Surrogate-model predictions

Within surrogate r²SCAN+rVV10, Hf2Ge(112) (I4/mcm) on top of V2GaC(0001) (P63/mmc) is found to have a separation work of 4.11 J/m^2.
Within surrogate r²SCAN+rVV10, V3Sb(100) (Pm-3n) on top of TaNi3(010) (Pmmn) is found to have a separation work of 4.5 J/m^2.
Within surrogate r²SCAN+rVV10, TiSi2(010) (Cmcm) on top of CaWO4(001) (I41/a) (remark: this method failed a lab check: work of separation) is found to have a separation work of 1.72 J/m^2.
YGe3(001) (Cmcm) on top of K3Bi(0001) (P63/mmc) was studied in surrogate r²SCAN+rVV10 (remark: this method failed a lab check: work of separation), where its separation work equals 0.8 J/m^2.
I4/mmm TiGa3(112) on Cmc21 Zn2PN3(100) was studied in surrogate r²SCAN+rVV10 (remark: this method failed a lab check: work of separation), where its separation work equals 1.78 J/m^2.
Within surrogate r²SCAN+rVV10, TiGa3(001) (I4/mmm) on top of OsAs2(010) (Pnnm) (remark: this method failed a lab check: work of separation) is found to have a separation work of 2.6 J/m^2.
Within surrogate r²SCAN+rVV10, In(001) (I4/mmm) on top of Ti3AlC(110) (Pm-3m) is found to have a separation work of 3.12 J/m^2.
Within surrogate r²SCAN+rVV10, Pnnm CuSe2(001) on Pnma BiCuS2(001) (remark: this method failed a lab check: work of separation) is found to have a separation work of 0.63 J/m^2.
Within surrogate r²SCAN+rVV10, TaSi2(11−21) (C40 type) with a Pd(001) overlayer (remark: this method has passed no lab check, and failed one on pairs that react) is found to have an ideal work of separation (W_sep) of 4.41 J/m^2.
Within surrogate r²SCAN+rVV10, Xe(111) (Fm-3m) on top of Ge2Sb2Te5(0001) (P-3m1) is found to have a separation work of 0.2 J/m^2.
Within surrogate r²SCAN+rVV10, Cu3Al(021) (Pmmn) on top of Cr(100) (Im-3m) is found to have a separation work of 2.77 J/m^2.
Within surrogate r²SCAN+rVV10, Sr3Ti2O7(001) (I4/mmm) on top of AgScSe2(10-10) (P-3m1) is found to have a separation work of 0.44 J/m^2.
Within surrogate r²SCAN+rVV10, CaCN2(11-20) (R-3m) on top of CaNb2O6(100) (Pbcn) is found to have a separation work of 1.24 J/m^2.
PdTe(0001) (P63/mmc) on top of Pd(100) (Fm-3m) was studied in surrogate r²SCAN+rVV10, where its separation work equals 2.63 J/m^2.
Pnma LaRhO3(110) on P63mc BeO(0001)B was studied in surrogate r²SCAN+rVV10, where its separation work equals 2.97 J/m^2.
Within surrogate r²SCAN+rVV10, F-43m GaAs(100) on P63/mmc CuAlO2(10-10) is found to have a separation work of 0.69 J/m^2.
B2O3(01−11) (trigonal boria type) with a Pb(111) overlayer was studied in surrogate r²SCAN+rVV10 (remark: this method failed a lab check: a work of adhesion's change between two substrates), where its ideal work of separation (W_sep) equals 0.27 J/m^2.
Within surrogate r²SCAN+rVV10, I4/mcm TiSb2(110) on R-3m PdCoO2(0001) is found to have a separation work of 4.08 J/m^2.
CuRhO2(10-14) (R-3m) on top of ScNiBi(110) (F-43m) was studied in surrogate r²SCAN+rVV10, where its separation work equals 2.56 J/m^2.
Within surrogate r²SCAN+rVV10, Zr(10-11) (P63/mmc) on top of Ag(100) (Fm-3m) is found to have a separation work of 2.85 J/m^2.
LaBi(100) (Fm-3m) on top of Mg2Sn(110) (Fm-3m) was studied in surrogate r²SCAN+rVV10 (remark: this method failed a lab check: work of separation), where its separation work equals 1.1 J/m^2.
Within surrogate r²SCAN+rVV10, C(0001) (P63/mmc) on top of BaSnO3(100) (Pm-3m) (remark: this method failed a lab check: work of separation) is found to have a separation work of 0.47 J/m^2.
Within surrogate r²SCAN+rVV10, La2O2Te(101) (I4/mmm) on top of Mg2NF(101) (I41/amd) is found to have a separation work of 0.92 J/m^2.
ZrB2(0001) (P6/mmm) on top of CuAl2(110) (I4/mcm) was studied in surrogate r²SCAN+rVV10, where its separation work equals 3.71 J/m^2.
Within surrogate r²SCAN+rVV10, LuPd(100) (Pm-3m) on top of MgBr2(0001) (P-3m1) (remark: this method failed a lab check: work of separation) is found to have a separation work of 0.32 J/m^2.
Within surrogate r²SCAN+rVV10, Pm-3m YbHg(110) on Pnma ScAlO3(001) (remark: this method failed a lab check: work of separation) is found to have a separation work of 1.68 J/m^2.
Within surrogate r²SCAN+rVV10, Ga(010) on VN(001) (rock salt structure) (remark: this method has passed no lab check, and failed one on pairs that react) is found to have an ideal work of separation (W_sep) of 1.34 J/m^2.
Within surrogate r²SCAN+rVV10, CuBSe2(101) (I-42d) on top of ZnS(110) (F-43m) is found to have a separation work of 0.5 J/m^2.
RbCaF3(110) (Pm-3m) on top of CuGaSe2(110) (I-42d) was studied in surrogate r²SCAN+rVV10, where its separation work equals 0.68 J/m^2.
TbMg(100) (Pm-3m) on top of RbLaO2(10-14) (R-3m) was studied in surrogate r²SCAN+rVV10 (remark: this method failed a lab check: work of separation), where its separation work equals 1.51 J/m^2.
MgCu2(100) (Fd-3m) on top of Ag2BaSnS4(001) (I222) was studied in surrogate r²SCAN+rVV10 (remark: this method failed a lab check: work of separation), where its separation work equals 1.71 J/m^2.
Within surrogate r²SCAN+rVV10, PtGe(001) (Pnma) on top of TlBiS2(01-12) (R-3m) (remark: this method failed a lab check: work of separation) is found to have a separation work of 0.94 J/m^2.